Rough figures, taken from calculations and perturbed at random

With approximate HSE06, we obtain for the F_O-Mg_Ga pair in β-Ga2O3 in C2/m a E_C − ε(+1/0) of 4.07 eV.